# Estimates from a network trained on simulations

Ge0.49Se0.08S0.43 glass | ML-r2SCAN+rVV10 (remark: a learned potential made the glass) | Young's modulus: 33 GPa
Si0.07As0.2Sb0.27Te0.46 glass | ML-r2SCAN+D3 (remark: a learned potential made the glass) | estimated E_g (without band tails): 1.1 eV
monoclinic CdCu2GeTe3S (No. 8), hydrogen interstitial defect | ML-HSE06 (remark: further charges may be stable) | (+1/0) charge transition level above the VBM: 0.7 eV
Re3Zr on amorphous ZrO2 with 4.5 O/nm² between them | ML-r2SCAN (remark: a learned potential made the glass; this method failed a lab check) | Φ_m,eff: 4.0 eV
orthorhombic IrAg14In5Y8La7 (No. 23) | ML-vdW-DF-cx | estimated energy band gap: 0.0 eV
trigonal Re2Al3Be2Sc2(01-11) (No. 164) | ML-r2SCAN+rVV10 | surface energy σ: 2.0 J m-2
monoclinic HfTeS4 (No. 12) | ML-r2SCAN+rVV10 (remark: without LO-TO splitting) | highest phonon wavenumber at q = 0 (without LO–TO splitting): 332 cm-1
Nb3In/3C-SiC(001) | ML-r2SCAN with HSE06 band edges (remark: this method failed a lab check) | Schottky barrier to the conduction band: 0.4 eV
1L-Bi2Se3 in contact with As(01-12) | ML-r2SCAN+rVV10 with HSE06 band edges (remark: this method failed a lab check) | Schottky barrier to the conduction band: -0.7 eV
monoclinic Au2ScSiSeS3 (No. 4) | ML-r2SCAN and r2SCAN+rVV10 | high-frequency dielectric constant ε_∞: 7.4
Ni0.81Ti0.09P0.1 glass | ML-r2SCAN (remark: a learned potential made the glass) | density ρ: 8.2 g/cc
CsNa2AuO2 (Pnnm), (120) surface | ML-r2SCAN | surface energy σ: 0.4 J m-2
ScNi2 on InAlAs2(110) | ML-r2SCAN | specific interface energy γ_i: 0.3 J m-2
TiAl3/β-Ga2O3(-201) | ML-r2SCAN | specific interface energy γ_i: -2.8 J m-2
Li4Fe2Si3O10 (C2/c) | ML-r2SCAN+U (remark: without LO-TO splitting) | highest phonon wavenumber at q = 0 (without LO–TO splitting): 1042 cm-1
tetragonal ZnSbAsO6 (No. 102) | ML-r2SCAN+rVV10 | estimated energy band gap: 1.4 eV
Mg2Ti9O13 (Cm), (001) surface | ML-RPBE | RPBE adsorption energy of CO: -0.9 eV
Si0.5La0.42Zr0.08O1.79 glass | ML-r2SCAN+rVV10 (remark: a learned potential made the glass) | ΔE_form: -3.4 eV per atom
monoclinic GaSr2Si2 (No. 12) | ML-r2SCAN | formation energy per atom: -0.5 eV per atom
AuSn(10-10) covered by ZnSe(110), fit 2 | ML-r2SCAN+rVV10 (remark: this method failed a lab check) | work of separation: 0.6 J m-2
monoclinic HfP4 (No. 14) | ML-r2SCAN | r2SCAN-BTE orientationally averaged lattice thermal conductivity at 300 K in the isotopically pure limit: 10 W/mK
In0.5Al0.5Sb/In0.625Al0.375As0.5625Sb0.4375 on GaSb(001) | ML-HSE06 + SOC (remark: this method failed a lab check) | conduction band step from the first layer to the second layer: -0.6 eV
InPO4(010) covered by SiO2(001) (P4_12_12) | ML-r2SCAN+rVV10 (remark: this method failed a lab check) | work of separation: 2.0 J m-2
monoclinic Au2AgBa8P (No. 10) | ML-r2SCAN | shear modulus: 7 GPa